Within ML-DFT (r2SCAN), hexagonal C2GaHf4S (P-6m2) is found to have a predicted band gap of 0.00 eV.
orthorhombic Ir3Mo2V (Pmmm) was studied in ML-DFT (r2SCAN), where its predicted band gap equals 0.00 eV.
Within ML-DFT (r2SCAN), monoclinic EuO6V2 (C2/m) is found to have a predicted band gap of 0.00 eV.
Within ML-r²SCAN+rVV10, rhombohedral As3LiO12Ti2 (R-3c) is found to have a predicted band gap of 3.17 eV.
Within ML-DFT (r2SCAN), orthorhombic AuNiRhTi (Pmmm) is found to have a predicted band gap of 0.00 eV.
Within ML-r²SCAN+U+rVV10, VCd2Cu7O12 (P-1) is found to have a predicted band gap of 0.71 eV.
monoclinic Li2O4U (P2/c) was studied in ML-DFT (r2SCAN), where its predicted band gap equals 2.20 eV.
triclinic C18H12Br2MnN6 (P-1) was studied in ML-r²SCAN+rVV10, where its predicted band gap equals 1.28 eV.
Within ML-r²SCAN+rVV10, K2Au2Ag (R-3m) is found to have a predicted band gap of 0.00 eV.
Within ML-DFT (r2SCAN), LaHfAs2 (R-3m) is found to have a predicted band gap of 0.00 eV.
Within ML-r²SCAN+rVV10, rhombohedral Rb3Se8ThY3 (R-3m) is found to have a predicted band gap of 2.32 eV.
trigonal C27PmV26 (P-3m1) was studied in ML-DFT (r2SCAN) (remark: 4f levels left out), where its predicted band gap equals 0.00 eV.
B2SeS2 (P2/m) was studied in ML-r²SCAN+rVV10, where its predicted band gap equals 1.78 eV.
Within ML-DFT (r2SCAN), monoclinic Bi3Ge2Pt4 (C2/m) is found to have a predicted band gap of 0.00 eV.
OCuFe2 (Fm-3m) was studied in ML-DFT (r2SCAN), where its predicted band gap equals 0.00 eV.
Within ML-r²SCAN+rVV10, tetragonal Br8Ca3Cs2 (I422) is found to have a predicted band gap of 5.12 eV.
Within ML-DFT (r2SCAN), orthorhombic AlRu4Si3 (C222_1) is found to have a predicted band gap of 0.00 eV.
NaAlGeO4 (P213) was studied in ML-DFT (r2SCAN), where its predicted band gap equals 4.55 eV.
monoclinic AgO5TiV (P2_1/c) was studied in ML-r²SCAN+rVV10, where its predicted band gap equals 1.92 eV.
Within ML-DFT (r2SCAN), monoclinic Cu2GeS18Sr6Y6 (P2_1) is found to have a predicted band gap of 1.68 eV.
rhombohedral CoH6Pu (R-3) was studied in ML-r²SCAN+U, where its predicted band gap equals 0.54 eV.
Within ML-DFT (r2SCAN), Ta3Os2Ni (P-3m1) is found to have a predicted band gap of 0.00 eV.
cubic As3Sc3Sr (I-43m) was studied in ML-DFT (r2SCAN), where its predicted band gap equals 0.00 eV.
triclinic Na3NiO3 (P-1) was studied in ML-r²SCAN+U, where its predicted band gap equals 1.66 eV.